crystal	method	remark	result
a-Si0.88La0.12O1.46N0.32	ML-r2SCAN	a learned potential made the glass	estimated bandgap with tail states 3.58 eV
a-Si0.49Al0.41Hf0.1O0.97N0.55	ML-r2SCAN	a learned potential made the glass	estimated bandgap with tail states 3.15 eV
a-Sb64Ge30Si6	ML-r2SCAN+D3	a learned potential made the glass	estimated bandgap without tail states 1.07 eV
amorphous Si43As6Te45Se6	ML-r2SCAN+D3	a learned potential made the glass	estimated bandgap without tail states 1.41 eV
a-SiO2-MgO-TiO2 (43 mol% MgO and 11 mol% TiO2, balance SiO2)	ML-HSE06	a learned potential made the glass	estimated bandgap with tail states 4.55 eV
amorphous Al2O3/MgO-doped SiO2 (11.1 mol% Al2O3 and 5.6 mol% MgO)	ML-r2SCAN	a learned potential made the glass	estimated bandgap with tail states 4.83 eV
a-Si0.62Ta0.38O1.12N0.71	ML-r2SCAN	a learned potential made the glass	estimated bandgap with tail states 2.37 eV
a-Si0.52Sr0.32Ta0.16O1.32N0.29	ML-HSE06	a learned potential made the glass	estimated bandgap with tail states 4.17 eV